Machine-learning estimates, not calculations

* orthorhombic BaH2(001) deposited on cubic NaCl(100): estimated r²SCAN+rVV10 work of separation 0.33 J/m²